Estimated by a model fitted to DFT

* tetragonal CuAu (110) deposited on orthorhombic NiGe (101): estimated r²SCAN+rVV10 work of separation per unit area 2.7 J/m2
* cubic MgAg (110) deposited on trigonal Ti2O (10-10): estimated r²SCAN+rVV10 work of separation per unit area 2.74 J/m2
* TiO2 (112) [I41/amd] deposited on tetragonal SnO (001): estimated r²SCAN+rVV10 work of separation per unit area 0.47 J/m2
* cubic HfC (100) deposited on cubic HoTl (100): estimated r²SCAN+rVV10 work of separation per unit area 2.44 J/m2
* orthorhombic FeAl6 (100) deposited on rhombohedral CdCN2 (01-12): estimated r²SCAN+rVV10 (remark: this method failed a lab check: work of separation) work of separation per unit area 1.24 J/m2
* cubic CdS (110) deposited on tetragonal AlGaAs2 (112) [zincblende (110)]: estimated r²SCAN+rVV10 work of separation per unit area 1.57 J/m2
* γ-Sr2GeSe4 (100) deposited on rhombohedral LaSb5O12 (10-14): estimated r²SCAN+rVV10 work of separation per unit area 0.93 J/m2
* hexagonal Ti (0001) deposited on cubic PtAl (100): estimated r²SCAN+rVV10 work of separation per unit area 4.11 J/m2
* Ia-3 Mg3P2(110) on F-43m NbFeSb(110): estimated r²SCAN+rVV10 work of separation per unit area 2.21 J/m2
* rhombohedral PdCoO2 (01-12) deposited on orthorhombic BaCO3 (001): estimated r²SCAN+rVV10 (remark: this method failed a lab check: work of separation) work of separation per unit area 0.38 J/m2
* cubic LaRh2 (100) deposited on CsCl-type HoMg (110): estimated r²SCAN+rVV10 work of separation per unit area 3 J/m2
* CsCl-type TiRe (100) deposited on cubic Nb3Ge (100): estimated r²SCAN+rVV10 work of separation per unit area 5.63 J/m2
* orthorhombic AlGaN2 (010) [wurtzite (10-10)] deposited on trigonal ThCu2P2 (10-11): estimated r²SCAN+rVV10 work of separation per unit area 1.16 J/m2
* cubic Ir (111) deposited on orthorhombic SrGa2Te4 (010): estimated r²SCAN+rVV10 (remark: this method failed a lab check: work of separation) work of separation per unit area 1.11 J/m2
* face-centered cubic Pd (110) deposited on half-Heusler NbFeSb (110): estimated r²SCAN+rVV10 (remark: this method failed a lab check: work of separation) work of separation per unit area 3.57 J/m2
* cubic PdCu3 (100) deposited on face-centered cubic Pt (100): estimated r²SCAN+rVV10 work of separation per unit area 4.21 J/m2
* P4/mmm TiAl(001) on Pm-3n W(100): estimated r²SCAN+rVV10 work of separation per unit area 5.4 J/m2
* C2/m NbAs2(20-1) on Fm-3m Al(110): estimated r²SCAN+rVV10 work of separation per unit area 1.76 J/m2
* C11b TaNi2 (001) deposited on cubic Sr3SnO (100): estimated r²SCAN+rVV10 work of separation per unit area 2.33 J/m2
* hexagonal Cr2AlC (10-10) deposited on tetragonal SrNb4O6 (001): estimated r²SCAN+rVV10 work of separation per unit area 1.07 J/m2
* Pn-3m Cu2O(110) on R-3c PrAlO3(10-14): estimated r²SCAN+rVV10 work of separation per unit area 1.23 J/m2
* Pm-3m YMg(110) on P-421c Pd4S(100): estimated r²SCAN+rVV10 work of separation per unit area 4.07 J/m2
* cubic Sc3InN (110) deposited on skutterudite IrAs3 (110): estimated r²SCAN+rVV10 (remark: this method failed a lab check: work of separation) work of separation per unit area 3.03 J/m2
* orthorhombic Cu2SnTe3 (010) deposited on tetragonal CoGa3 (001): estimated r²SCAN+rVV10 work of separation per unit area 1.49 J/m2
* cubic Co2MnSi (110) deposited on rhombohedral LaAlO3 (11-20): estimated r²SCAN+rVV10 (remark: this method failed a lab check: work of separation) work of separation per unit area 1.36 J/m2
* rhombohedral LaCuO2 (11-20) deposited on tetragonal Bi2O2Se (112): estimated r²SCAN+rVV10 work of separation per unit area 0.8 J/m2
* tetragonal YSi2 (001) deposited on tetragonal BaO2 (001): estimated r²SCAN+rVV10 (remark: this method failed a lab check: work of separation) work of separation per unit area 5.28 J/m2
* cubic FeNi3 (100) deposited on tetragonal SnF4 (001): estimated r²SCAN+rVV10 (remark: this method failed a lab check: work of separation) work of separation per unit area 0.86 J/m2
* Pm-3m LuMg(100) on P63/mmc Ho(10-10): estimated r²SCAN+rVV10 work of separation per unit area 2.32 J/m2
* hexagonal Li3As (10-10) deposited on tetragonal ZnGa2S4 (100): estimated r²SCAN+rVV10 work of separation per unit area 0.4 J/m2
* Pm-3m TiRu(110) on Fd-3m LaPt2(110): estimated r²SCAN+rVV10 work of separation per unit area 3.81 J/m2
* hexagonal CrSb (0001) deposited on cubic YN (100): estimated r²SCAN+rVV10 (remark: this method failed a lab check: work of separation) work of separation per unit area 2 J/m2